formula, space group, system, method, remark, result
manganese palladium telluride MnPdTe6, R-3, -, ML-r2SCAN+rVV10, -, E_f -0.17 eV atom⁻¹
Fm-3m CaO(100) on Pna21 MgSiN2(010), -, -, ML-r2SCAN+rVV10 with HSE06 band edges, -, VBM of CaO relative to MgSiN2 -0.93 eV
CdS0.375Se0.625/ZnSe heterojunction on a (001) InP substrate, -, -, ML-HSE06 + spin-orbit coupling, this method failed a lab check, VBM of CdS0.375Se0.625 relative to ZnSe -0.25 eV
La4O4ICl3, P4mm, -, ML-r2SCAN, without LO-TO splitting, highest Γ-point phonon frequency 475 cm^-1
Rh (110)/1L-Bi2Te3 junction, -, -, ML-r2SCAN+rVV10 with HSE06 band edges, this method failed a lab check, φBn -0.48 eV
lanthanum silver indium germanide La3AgIn3Ge2, P-62m, -, ML-r2SCAN, -, plasma frequency 2.69 eV
Al0.35Sr0.34Si0.31O1.48 glass, -, -, an ML model of a learned potential, -, density 3.31 g/cm3
Ti6Mn4Nb2Tc6Ge3As, P1, -, ML-r2SCAN, -, estimated band gap 0.00 eV
zirconium niobium silicide ZrNbSi2, P-3m1, (01-13) slab, ML-r2SCAN, -, electron work function 4.06 eV
calcium hafnium nitride CaHf2N3, P-3m1, -, ML-r2SCAN, -, estimated band gap 0.00 eV
germanium diselenide (GeSe2), Fdd2, selenium-site vacancy, ML-DD-RSH-CAM, further charges may be stable, (-/0) CTL above the VBM 2.23 eV
Lu2Ge2Bi4O13, R3, -, ML-r2SCAN, without LO-TO splitting, highest Γ-point phonon frequency 770 cm^-1
GaSb/Cd0.5625Mg0.4375S0.1875Se0.8125 heterojunction on a (001) GaSb substrate, -, -, ML-HSE06 + spin-orbit coupling, this method failed a lab check, VBM of GaSb relative to Cd0.5625Mg0.4375S0.1875Se0.8125 1.83 eV
AsPoCl, P63mc, -, ML-r2SCAN+rVV10, -, me* 0.190 m0
RbSn2(PO4)3, R-3, N on O's site, ML-r2SCAN with HSE06 band edges, further charges may be stable, (-/0) CTL above the VBM 3.13 eV
In0.5625Ga0.4375As/In0.625Ga0.375As0.75Sb0.25 on In0.5625Al0.4375As(001), -, -, ML-HSE06 + spin-orbit coupling, this method failed a lab check, CBM of In0.625Ga0.375As0.75Sb0.25 relative to In0.5625Ga0.4375As 0.03 eV
hafnium tantalum silicide Hf5TaSi4, P4/m, (120) slab, ML-r2SCAN+rVV10, -, γ_surf 2.60 J m-2
cesium radium cadmium antimonide CsRaCdSb, F-43m, -, ML-r2SCAN, -, shear modulus μ 11.0 GPa
Al9Sb5Se6, Pmm2, temperature: 300, ML-r2SCAN+rVV10, -, "average lattice thermal conductivity κL at room temperature without isotope scattering (Boltzmann transport equation, r2SCAN) 8.1 W m-1 K-1"
NaReO4Cl·2H2O, Cmcm, -, ML-r2SCAN, -, me* 7.7 m0
RaSr2O3, P-3m1, (01-14) surface, ML-r2SCAN, -, ionisation energy 3.38 eV
Rh2PtGa2 intermetallic, Cmc21, -, ML-HSE06, -, estimated band gap 0.00 eV
Ba6RhAu, P-31c, (11-20) surface, ML-RPBE, -, Ead of H using RPBE -0.48 eV
yttrium ruthenium rhodium germanide YRuRhGe2, I-4m2, (110) slab, ML-r2SCAN, -, electron work function 3.92 eV